Surrogate-model predictions

1. Na(100)/Ti2GaN(0001): ML-r2SCAN+rVV10 work of separation W_sep 1.4 J/m2
2. P-3m1 SiTe2(01-11) on P42/mnm IrO2(100): ML-r2SCAN+rVV10 work of separation W_sep 2 J/m2
3. CaHI(001)/MgS(100): ML-r2SCAN+rVV10 work of separation W_sep 0.2 J/m2
4. GeSb2Te4(0001)/Tl2O(0001): ML-r2SCAN+rVV10 work of separation W_sep 0.3 J/m2
5. Pd(100)/Si(110): ML-r2SCAN+rVV10 (remark: this method failed a lab check: work of separation) work of separation W_sep 4.7 J/m2
6. tetragonal YSi2(103)/Nb(110): ML-r2SCAN+rVV10 work of separation W_sep 3.6 J/m2
7. TbHg(100)/Cd(10-10): ML-r2SCAN+rVV10 work of separation W_sep 2 J/m2
8. ScPd3(110)/CoGe2(110): ML-r2SCAN+rVV10 work of separation W_sep 3.2 J/m2
9. LaGa2(10-12)/ScSi(010): ML-r2SCAN+rVV10 work of separation W_sep 1.8 J/m2
10. P63/mmc Ru(10-10) on R-3m LaCuO2(11-20): ML-r2SCAN+rVV10 (remark: this method failed a lab check: work of separation) work of separation W_sep 1.6 J/m2
11. Pm-3m YbPd(110) on P-3m1 BaMg2Sb2(0001): ML-r2SCAN+rVV10 (remark: this method failed a lab check: work of separation) work of separation W_sep 1.3 J/m2
12. Nb(100)/SrSnO3(010): ML-r2SCAN+rVV10 (remark: this method failed a lab check: work of separation) work of separation W_sep 3.6 J/m2
13. NbIr(101)/AgAlTe2(110): ML-r2SCAN+rVV10 (remark: this method failed a lab check: work of separation) work of separation W_sep 1.8 J/m2
14. LaZn5(10-10)/Er2O2Se(0001): ML-r2SCAN+rVV10 (remark: this method failed a lab check: work of separation) work of separation W_sep 1.3 J/m2
15. NbGe2(10-11)/Cr2AlC(0001): ML-r2SCAN+rVV10 work of separation W_sep 4.1 J/m2
16. CaWO4(101)/ZnRh2O4(111): ML-r2SCAN+rVV10 work of separation W_sep 1.6 J/m2
17. Zr5Te6(11-20)/Hf3Si2(110): ML-r2SCAN+rVV10 work of separation W_sep 2.8 J/m2
18. P21/m Bi2In4S9(001) on Cmm2 V2MoO8(010): ML-r2SCAN+rVV10 work of separation W_sep 0.9 J/m2
19. BaSnF6(01-12)/K2PtS2(001): ML-r2SCAN+rVV10 work of separation W_sep 0.4 J/m2
20. Bi2Ru2O7(111)/Li3P(0001): ML-r2SCAN+rVV10 (remark: this method failed a lab check: work of separation) work of separation W_sep 1.2 J/m2
21. R-3c GaF3(10-14) on Fm-3m KI(110): ML-r2SCAN+rVV10 work of separation W_sep 0.7 J/m2
22. Nb6C5(11-1)/Mo2C(010): ML-r2SCAN+rVV10 work of separation W_sep 4.6 J/m2
23. P63/mmc Be(10-11) on P63mc CdSe(10-10): ML-r2SCAN+rVV10 (remark: this method failed a lab check: work of separation) work of separation W_sep 0.9 J/m2
24. BaMoO4(001)/LaOF(100): ML-r2SCAN+rVV10 work of separation W_sep 0.6 J/m2